Machine-learning estimates, not calculations

hexagonal GaN(11-20) with a rhombohedral CaPtF6(01-12) overlayer was studied in surrogate r2SCAN+rVV10, where its separation work equals 0.91 J/m².
tetragonal YB4(001) with a cubic LuMg(100) overlayer was studied in surrogate r2SCAN+rVV10, where its separation work equals 6.13 J/m².
I4/mmm NbGa3(001) on I41/a BaWO4(112) was studied in surrogate r2SCAN+rVV10 (remark: this method failed a lab check: work of separation), where its separation work equals 0.86 J/m².
Fm-3m Xe(111) on Pnma SrH2(100) was studied in surrogate r2SCAN+rVV10, where its separation work equals 0.19 J/m².
cubic Rh(111) with a cubic ThP(100) overlayer was studied in surrogate r2SCAN+rVV10, where its separation work equals 3.61 J/m².
cubic FeRh(100) with a tetragonal Ti4O5(001) overlayer was studied in surrogate r2SCAN+rVV10, where its separation work equals 3.46 J/m².
Al(001) on RhSi(110) was studied in surrogate r2SCAN+rVV10 (remark: this method has passed no lab check, and failed one on pairs that react), where its ideal work of separation (W_sep) equals 2.27 J/m².
rhombohedral CrCl3(0001) with a tetragonal CsAgO(101) overlayer was studied in surrogate r2SCAN+rVV10, where its separation work equals 0.16 J/m².
Within surrogate r2SCAN+rVV10, orthorhombic Cu2MgSiS4(010) with a cubic Al(111) overlayer (remark: this method failed a lab check: work of separation) is found to have a separation work of 0.72 J/m².
Within surrogate r2SCAN+rVV10, tetragonal Pd4Se(001) with a cubic PrHg(110) overlayer is found to have a separation work of 3.38 J/m².
Within surrogate r2SCAN+rVV10, I4mm BaSrTi2O6(100) [perovskite (110)] on Fm-3m NaCl(110) is found to have a separation work of 0.64 J/m².
trigonal Ta2N(10-10) with a hexagonal Lu(10-11) overlayer was studied in surrogate r2SCAN+rVV10, where its separation work equals 3.95 J/m².